Learned estimates of DFT results.

We ran ML-r2SCAN+rVV10 on YGaSe3 (Cmcm) and found that its bulk modulus is 58 GPa.
When a-In0.12Ge0.35Si0.42S0.11 is calculated with ML-r2SCAN+rVV10 (remark: a learned potential made the glass), the volumetric mass density is 4.30 g/cm^3.
We ran ML-r2SCAN meta-GGA on a neutral vacancy on the O sublattice (V_O) in GaAg2BO4 (P-3m1) (O-rich) and found that its formation energy E_f is 3.80 eV.
When the AgNbO3–BaxCa1−xGeO3 (x = 0.5) heterointerface, coherently strained to (001)-oriented La0.5Bi0.5LuO3 is calculated with an ML model of a dielectric-dependent hybrid with spin–orbit coupling (remark: this method failed a lab check), the band offset CBM(Ba0.5Ca0.5GeO3) − CBM(AgNbO3) is -1.01 eV.
We ran an ML model of a learned potential on amorphous La58Sr29Si8Ta5 oxide and found that its volumetric mass density is 5.44 g/cm^3.
When Ni7Mn(111) surface (Fm-3m) is calculated with ML-r2SCAN meta-GGA, the work function φ is 4.86 eV.
We ran ML-r2SCAN meta-GGA on a-GaInOx (Ga:In = 52:48) (remark: a learned potential made the glass) and found that its total dielectric constant (electronic + ionic) is 13.8.
When ScKCs2Sb2(010) surface (Ibam) (from the bulk band edges) is calculated with ML-r2SCAN+rVV10, the ionization potential is 2.00 eV.
When a-Sc0.4Hf0.34La0.26O1.67 is calculated with ML-r2SCAN+rVV10 (remark: a learned potential made the glass), the volumetric mass density is 6.56 g/cm^3.
We ran ML-r2SCAN meta-GGA on a dilute P solute in Rh (Fm-3m) and found that its solution energy relative to the elemental solute is -0.63 eV.
We ran ML-r2SCAN meta-GGA on a-Si–B–N (8 at.% Si, 31 at.% B and 61 at.% N, 2.411 g/cm3) (remark: a learned potential made the glass) and found that its total dielectric constant (electronic + ionic) is 5.79.
When a-Ge0.2As0.29Te0.51 is calculated with ML-r2SCAN with HSE06's shift (remark: a learned potential made the glass; this method failed a lab check), the predicted optical gap E_opt from Tauc extrapolation is 0.68 eV.
When BOCl (Pnma) is calculated with ML-optB86b-vdW, the predicted band gap is 5.69 eV.
We ran ML-r2SCAN+rVV10 on the RbAu(110) (Pm-3m)/ScAl3N4(010) (Cm) [wurtzite (11-20)] interface (remark: this method failed a lab check) and found that its interfacial work of separation is 0.69 J m-2.
When the c-BN(001)–Ta2AlC interface is calculated with ML-r2SCAN meta-GGA, the interface energy is 3.12 J m-2.
We ran ML-r2SCAN meta-GGA on CaBeTi2O6(10-14) surface (R-3) (from the bulk band edges) and found that its ionization potential is 7.26 eV.
We ran ML-r2SCAN+rVV10 with HSE06 band edges on Ag(110) (Fm-3m) on top of Ga2Se3(010) (Cc) (remark: this method failed a lab check) and found that its electron barrier height is 0.98 eV.
When a-Ti0.76Sr0.17Si0.07O1.83 is calculated with ML-r2SCAN+rVV10 (remark: a learned potential made the glass), the modulus of elasticity in tension is 100 GPa.
We ran ML-r2SCAN meta-GGA on a-Si0.58Al0.24Y0.18O1.79 (remark: a learned potential made the glass) and found that its predicted energy gap including band tails is 4.67 eV.
We ran ML-r2SCAN meta-GGA on Mg5W (P6322) and found that its formation energy per atom is 0.18 eV/atom.
When Ba3GeO4(110) surface (Pmn21) is calculated with ML-r2SCAN meta-GGA, the ionization potential is 3.17 eV.
We ran ML-r2SCAN meta-GGA on Zr2As (P6222) and found that its formation energy per atom is -1.01 eV/atom.
We ran ML-BEEF-vdW, on RPBE's structures on the (21-30) surface of VMnIr6 (P-6m2) and found that its O adsorption energy (BEEF-vdW) is -0.55 eV.
We ran ML-r2SCAN+U on Na4Al3FeSi8O24 (Cm) and found that its electron effective mass m* is 48 m₀.
When Ta8FeB7Pd8O48 (P-1) is calculated with ML-HSE06 hybrid DFT, the predicted band gap is 2.40 eV.
When Pm-3m SrTiO3(110) on Fd-3m Si(100) is calculated with ML-r2SCAN+rVV10 with HSE06 band edges, the band offset VBM(SrTiO3) − VBM(Si) is -2.83 eV.
When the (110) surface of MnS (F-43m) is calculated with ML-r2SCAN meta-GGA, the surface energy σ is 0.67 J m-2.
We ran ML-r2SCAN+rVV10 with HSE06 band edges on TiAl(101) on KBr(001) (rock salt structure) and found that its electron barrier height is 1.58 eV.
When amorphous Ge11Te84S5 is calculated with ML-r2SCAN with HSE06's shift (remark: a learned potential made the glass; this method failed a lab check), the predicted optical gap E_opt from Tauc extrapolation is 0.57 eV.
We ran an ML model of the study of adsorption in HSE06+D4 (starting from r2SCAN's structures) on Ca3SrGeSi(10-1) surface (P21/m) and found that its HSE06+D4 adsorption energy of oxygen is -1.90 eV.
When TiCrO4(10-14) surface (R-3c) (from the bulk band edges) is calculated with ML-r2SCAN meta-GGA, the ionization potential is 6.65 eV.
We ran ML-r2SCAN+rVV10 on a-Si–Se (20 at.% Si and 80 at.% Se) (remark: a learned potential made the glass) and found that its modulus of elasticity in tension is 11.3 GPa.